Surrogate-model predictions

Crystal; Space group; System; Theory; Migration barrier [eV]
SiC; P6₃mc; migration of the Ni interstitial, 4H, q=+2; ML-predicted r²SCAN; 2.18
Si₂N₂O; Cmc2₁; migration of the I interstitial, orthorhombic, q=+1; ML-estimated r²SCAN; 0.74